# Surrogate-model predictions for possibly hypothetical materials (not first-principles results)

compound; method; remark; density [g/cm^3]
(Hf0.59Zr0.37Si0.04)O2 glass; ML-r2SCAN+rVV10; a learned potential made the glass; 7.74
amorphous Si70Al26B4 oxynitride with 49% N; ML-r2SCAN+rVV10; a learned potential made the glass; 2.82
Si-Al-Ca-O glass (cation ratio Si:Al:Ca = 72:19:9); ML-r2SCAN+rVV10; a learned potential made the glass; 2.41
Al25.9B17Pb1.8O33.7N21.6 glass; ML-r2SCAN+rVV10; a learned potential made the glass; 3.08
Hf-Y-Si-O glass (cation ratio Hf:Y:Si = 54:29:17); ML-r2SCAN+rVV10; a learned potential made the glass; 7.13
Al-Sn-Ga-O glass (cation ratio Al:Sn:Ga = 54:38:8); ML-r2SCAN+rVV10; a learned potential made the glass; 4.95
amorphous Mg87Zr13 oxide; ML-r2SCAN+rVV10; a learned potential made the glass; 3.41
Al-Si-La-O glass (cation ratio Al:Si:La = 46:46:8); ML-r2SCAN+rVV10; a learned potential made the glass; 3.00
Al-P-Si-O glass (cation ratio Al:P:Si = 45:42:13); ML-r2SCAN+rVV10; a learned potential made the glass; 2.52
silicon-selenium glass (51 at.% Si and 49 at.% Se); ML-r2SCAN+rVV10; a learned potential made the glass; 3.21
amorphous B60Au40 oxide; ML-r2SCAN+rVV10; a learned potential made the glass; 5.42
glassy tungsten-nickel-hafnium-aluminum (50 at.% W, 28 at.% Ni, 13 at.% Hf and 9 at.% Al); ML-r²SCAN; a learned potential made the glass; 14.76
P-Ti-Al-O glass (cation ratio P:Ti:Al = 54:26:20); ML-r2SCAN+rVV10; a learned potential made the glass; 2.80
germanium-selenium-sulfur glass (57 at.% Ge, 6 at.% Se and 37 at.% S); ML-r2SCAN+rVV10; a learned potential made the glass; 4.04
La/W-doped TiO2 glass (16 cation % La and 7 cation % W); ML-r2SCAN+rVV10; a learned potential made the glass; 4.71
amorphous Si84Ta11Hf5; ML-r²SCAN; a learned potential made the glass; 5.75
Nb4Ti3N3 glass; ML-r²SCAN; a learned potential made the glass; 6.62
amorphous Co54Nb24B22; ML-r²SCAN; a learned potential made the glass; 8.37
Bi-Nb-O glass (cation ratio Bi:Nb = 68:32); ML-r2SCAN+rVV10; a learned potential made the glass; 7.31
amorphous Zn70Al18In12 oxide; ML-r2SCAN+rVV10; a learned potential made the glass; 5.25
Al-Mg-Si-O glass (cation ratio Al:Mg:Si = 52:33:15); ML-r2SCAN+rVV10; a learned potential made the glass; 2.95
Ta-Si-W-Sn-O glass (cation ratio Ta:Si:W:Sn = 45:25:21:9); ML-r2SCAN+rVV10; a learned potential made the glass; 5.63
La-Si-O glass (cation ratio La:Si = 66:34); ML-r2SCAN+rVV10; a learned potential made the glass; 5.28
Si-Ti-Ca-O glass (cation ratio Si:Ti:Ca = 57:24:19); ML-r2SCAN+rVV10; a learned potential made the glass; 2.77